crystal & theory & remark & density ρ [g/cm³] \\
\hline
non-crystalline hafnium aluminum zirconium oxynitride (Hf$_{0.51}$Al$_{0.24}$Zr$_{0.25}$O$_{0.844}$N$_{0.691}$) & ML-r2SCAN+rVV10 & a learned potential made the glass & 7.6 \\
non-crystalline Si$_{0.84}$P$_{0.09}$La$_{0.07}$O$_{2.01}$ & ML-r2SCAN+rVV10 & a learned potential made the glass & 2.5 \\
non-crystalline titanium silicon oxynitride (Ti$_{0.85}$Si$_{0.15}$O$_{0.8}$N$_{0.8}$) & ML-r2SCAN+rVV10 & a learned potential made the glass & 4.0 \\
a-Fe$_{0.8}$B$_{0.11}$Co$_{0.09}$ & ML-r²SCAN & a learned potential made the glass & 7.6 \\
non-crystalline Nb$_{0.55}$Ti$_{0.36}$Hf$_{0.09}$O$_{2.27}$ & ML-r2SCAN+rVV10 & a learned potential made the glass & 4.7 \\
a-Fe$_{0.79}$Nb$_{0.13}$Co$_{0.08}$ & ML-r²SCAN & a learned potential made the glass & 8.0 \\
amorphous Si56Ba24Al14Zr6 oxide & ML-r2SCAN+rVV10 & a learned potential made the glass & 3.5 \\
non-crystalline Se$_{0.78}$Mg$_{0.11}$Te$_{0.06}$In$_{0.05}$ & ML-r2SCAN+rVV10 & a learned potential made the glass & 4.5 \\
non-crystalline Al$_{0.41}$B$_{0.27}$Zr$_{0.23}$P$_{0.09}$O$_{1.71}$ & ML-r2SCAN+rVV10 & a learned potential made the glass & 3.4 \\
non-crystalline InGaSnO$_{x}$ (In:Ga:Sn = 50:32:18) & ML-r2SCAN+rVV10 & a learned potential made the glass & 6.4 \\
non-crystalline Ga$_{0.37}$Se$_{0.35}$Te$_{0.28}$ & ML-r2SCAN+rVV10 & a learned potential made the glass & 5.0 \\
non-crystalline silicon zirconium oxynitride (Si$_{0.89}$Zr$_{0.11}$O$_{1.106}$N$_{0.596}$) & ML-r2SCAN+rVV10 & a learned potential made the glass & 2.9 \\
non-crystalline silicon boron oxynitride (Si$_{0.78}$B$_{0.22}$O$_{1.087}$N$_{0.535}$) & ML-r2SCAN+rVV10 & a learned potential made the glass & 2.4 \\
amorphous Si85Ti10Ge5 oxynitride with 59% N & ML-r2SCAN+rVV10 & a learned potential made the glass & 3.0 \\
non-crystalline Si$_{0.57}$B$_{0.19}$Al$_{0.16}$Ta$_{0.08}$ & ML-r²SCAN & a learned potential made the glass & 4.7 \\
amorphous B50Al45Hf5 oxide & ML-r2SCAN+rVV10 & a learned potential made the glass & 2.9 \\